Surrogate-model predictions

crystal; theory; remark; work of separation [J/m²]
cubic Pd3Sn (111) on top of cubic Ag (110); surrogate r2SCAN+rVV10; -; 2.19
hexagonal NiSb (10-11) on top of cubic PbF2 (111); surrogate r2SCAN+rVV10; this method failed a lab check: work of separation; 0.79
hexagonal Ti (0001) on top of orthorhombic Co2Si (100); surrogate r2SCAN+rVV10; -; 6.04
CoSi2 (110)–Be (0001) interface; surrogate r2SCAN+rVV10; this method has passed no lab check, and failed one on pairs that react; 3
cubic Pd (111) on top of trigonal CaCd2Sb2 (10-11); surrogate r2SCAN+rVV10; this method failed a lab check: work of separation; 2.32
hexagonal WN (0001) on top of tetragonal Pa (110); surrogate r2SCAN+rVV10; -; 5.85
Pca21 Bi2MoO6(120) on I-42m Cu2HgGeS4(103); surrogate r2SCAN+rVV10; -; 0.61
cubic Th (111) on top of cubic PaN (100); surrogate r2SCAN+rVV10; -; 2.24
P4/mmm TiAl(001) on I-42d CuInSe2(110); surrogate r2SCAN+rVV10; this method failed a lab check: work of separation; 2.95
hexagonal Tc (10-10) on top of cubic Ta (110); surrogate r2SCAN+rVV10; -; 5.52
orthorhombic TiSi (210) on top of rhombohedral Mo3Te4 (10-11); surrogate r2SCAN+rVV10; -; 1.33
cubic Cu (111) on top of tetragonal NbBO4 (110); surrogate r2SCAN+rVV10; this method failed a lab check: work of separation; 0.95
cubic Nb (111) on top of monoclinic CaAl4O7 (100); surrogate r2SCAN+rVV10; this method failed a lab check: work of separation; 1.44
tetragonal ZrS (001) on top of orthorhombic NiGe (001); surrogate r2SCAN+rVV10; -; 1
orthorhombic Cu3Al (001) on top of cubic NaBr (100); surrogate r2SCAN+rVV10; this method failed a lab check: work of separation; 0.52
monoclinic GdTaO4 (11-1) on top of cubic LiZnN (100); surrogate r2SCAN+rVV10; -; 1.16
cubic InSb (110) on top of tetragonal SnO2 (100); surrogate r2SCAN+rVV10; -; 0.82
cubic SrPd2 (110) on top of cubic SrF2 (110); surrogate r2SCAN+rVV10; this method failed a lab check: work of separation; 0.78
P63/mcm Sc5Ge3(0001) on P63/mmc Ti(0001); surrogate r2SCAN+rVV10; -; 3.42
CaZrO3 (001)–AgMg (110) interface; surrogate r2SCAN+rVV10; this method failed a lab check: a work of adhesion's change between two substrates; 1.27
cubic LaZn (100) on top of trigonal Ag2F (10-10); surrogate r2SCAN+rVV10; -; 3.53
cubic HgPo (110) on top of cubic NaI (100); surrogate r2SCAN+rVV10; this method failed a lab check: work of separation; 0.25
Fd-3m C(100) on R-3c GaF3(01-12); surrogate r2SCAN+rVV10; -; 0.6
cubic ZrRh3 (100) on top of tetragonal NbIr (101); surrogate r2SCAN+rVV10; -; 4.76
orthorhombic CaCl2 (010) on top of TiO2 (101) [I41/amd]; surrogate r2SCAN+rVV10; -; 0.43
cubic Co (111) on top of cubic BaF2 (111); surrogate r2SCAN+rVV10; this method failed a lab check: work of separation; 0.53
cubic PdCu3 (110) on top of tetragonal MgF2 (100); surrogate r2SCAN+rVV10; this method failed a lab check: work of separation; 0.49
hexagonal Pd2Si (10-10) on top of rhombohedral Bi (01-12); surrogate r2SCAN+rVV10; -; 1.59
rhombohedral RbTmO2 (0001) on top of 6H SiC (0001)B; surrogate r2SCAN+rVV10; -; 0.8
R-3m TlSbTe2(0001) on Pmn21 Ag3AsS4(010); surrogate r2SCAN+rVV10; -; 0.32
I4/mcm Nb5Ge3(101) on Pbcn MgNb2O6(100); surrogate r2SCAN+rVV10; this method failed a lab check: work of separation; 1.87
cubic Ta (100) on top of tetragonal Bi2MgO6 (110); surrogate r2SCAN+rVV10; this method failed a lab check: work of separation; 8.54